{"formula": "FeMn₃S₆", "sg": "P4mm", "xc": "ML-r2SCAN", "spin polarisation at Fermi level [%]": 96}
{"formula": "Zn₅Au₄", "sg": "I4/mmm", "xc": "ML-r2SCAN", "highest plasma frequency [eV]": 8.5}
{"formula": "C₆H₆BrO₂PSn", "sg": "P1̄", "xc": "ML-r2SCAN+rVV10", "elastic constant (C33) [GPa]": 19}
{"formula": "Ga₈Mn₄Ca", "sg": "I4/mmm", "xc": "ML-r2SCAN", "states at Fermi level [per eV per atom]": 0.40}
{"formula": "YInNi5Ge", "sg": "C2", "xc": "ML-r2SCAN", "vibrational free energy (298 K) [meV/atom]": -20}
{"formula": "TbNaSe₂", "sg": "R3̄m", "case": "at 300 K", "xc": "ML-r2SCAN+rVV10", "heat capacity weighted anharmonic linewidth percent of frequency": 1.7}
{"formula": "As₃P₂H₁₂NO₆", "sg": "P4bm", "xc": "ML-r2SCAN shifted to the HSE06 gap", "refractive index at 589 nm": 1.7}
{"formula": "ZnTi₃Na₂Si₄O₁₆", "sg": "P2₁", "xc": "ML-r2SCAN", "Young's modulus [GPa]": 159}